Estimated by a model fitted to DFT

When Ta5B6(010) [Cmmm] grown on ZrRu(110) [Pm-3m] is calculated with surrogate r2SCAN+rVV10, the work of separation per unit area is 5.4 J/m^2.
We ran surrogate r2SCAN+rVV10 on P4/nmm ZrSiS(001) on Cmcm NiB(010) and found that its work of separation per unit area is 0.9 J/m^2.
We ran surrogate r2SCAN+rVV10 on Th(111) [Fm-3m] grown on NiSi(111) [Pnma] and found that its work of separation per unit area is 3.7 J/m^2.
When Dy(10-10) [P63/mmc] grown on NaCl(100) [Fm-3m] is calculated with surrogate r2SCAN+rVV10 (remark: this method failed a lab check: work of separation), the work of separation per unit area is 0.4 J/m^2.
When Zr2Si(101) [I4/mcm] grown on CaF2(110) [Fm-3m] is calculated with surrogate r2SCAN+rVV10 (remark: this method failed a lab check: work of separation), the work of separation per unit area is 1 J/m^2.
We ran surrogate r2SCAN+rVV10 on TiW(100) [Fd-3m] [bcc (100)] grown on VIr3(111) [Pm-3m] and found that its work of separation per unit area is 5 J/m^2.
When LaRu2(111) [Fd-3m] grown on BaMg2Sb2(0001) [P-3m1] is calculated with surrogate r2SCAN+rVV10 (remark: this method failed a lab check: work of separation), the work of separation per unit area is 1.9 J/m^2.
When LaRh2(110) [Fd-3m] grown on InTaO4(110) [P2/c] is calculated with surrogate r2SCAN+rVV10 (remark: this method failed a lab check: work of separation), the work of separation per unit area is 2.8 J/m^2.